- trigonal Rb₃Nd(SbO₄)₂ [P-3m1]: ML-r2SCAN shifted to the HSE06 gap + spin-orbit coupling direct absorption at 589 nm 0.0 per μm
- Zr4Cu2PbO10 [Pmmn]: ML-r2SCAN+U shifted to the HSE06 gap direct absorption at 589 nm 0.0 per μm
- orthorhombic Sr₂HgBiP [Cmc2₁]: ML-r2SCAN shifted to the HSE06 gap + spin-orbit coupling direct absorption at 589 nm 26.8 per μm
- Na5SbO5 [C2/m]: ML-r2SCAN+U shifted to the HSE06 gap direct absorption at 589 nm 0.0 per μm
- orthorhombic SrMnSiO₄ [Cmcm]: ML-r2SCAN+U shifted to the HSE06 gap direct absorption at 589 nm 0.0 per μm
- Rb6Pb3SeBr10 [P4/mnc]: ML-r2SCAN+rVV10 shifted to the HSE06 gap direct absorption at 589 nm 0.0 per μm
- hexagonal K₃H₂I [P-6m2]: ML-r2SCAN+rVV10 shifted to the HSE06 gap direct absorption at 589 nm 0.0 per μm
- rhombohedral KAtF₂ [R-3m]: ML-r2SCAN shifted to the HSE06 gap direct absorption at 589 nm 0.0 per μm
- Sr3In2O5S [P4/mmm]: ML-r2SCAN shifted to the HSE06 gap direct absorption at 589 nm 0.0 per μm
- monoclinic Fe₂Te₅O₁₅ [Pc]: ML-r2SCAN+U shifted to the HSE06 gap direct absorption at 589 nm 0.6 per μm
- trigonal BaSrMn₂H₁₈ [P31m]: ML-r2SCAN shifted to the HSE06 gap direct absorption at 589 nm 0.0 per μm
- orthorhombic Ag₃MoO₄F [Pnma]: ML-r2SCAN shifted to the HSE06 gap direct absorption at 589 nm 0.0 per μm